aluminum molybdenum nitride (Al₂MoN₃) in Cmcm
functional: ML-r2SCAN meta-GGA
ρ(300 K): 34.3 μΩ·cm

hafnium telluride (HfTe₂) in P3̄m1
functional: ML-PBEsol + spin-orbit coupling
ρ(300 K): 58 μΩ·cm

U₄GeTe₃ in P2/c
functional: ML-r2SCAN meta-GGA
ρ(300 K): 94 μΩ·cm

dysprosium copper silicide (DyCu₂Si₂) in I4/mmm
functional: ML-r2SCAN meta-GGA
ρ(300 K): 9.5 μΩ·cm

Sr2Zr3Be3Ge6B3 in I4mm
functional: ML-r2SCAN meta-GGA
ρ(300 K): 27.5 μΩ·cm

Sr-Mg-Sn-Bi compound SrMgSn₁₂Bi₄ in C2/m
functional: ML-DFT (PBEsol)
ρ(300 K): 82 μΩ·cm

Ir-Hf-Ga compound Ir₂HfGa in Fm3̄m
functional: ML-r2SCAN meta-GGA
ρ(300 K): 35.1 μΩ·cm

YRh2P2 in Immm
functional: ML-r2SCAN meta-GGA
ρ(300 K): 43.3 μΩ·cm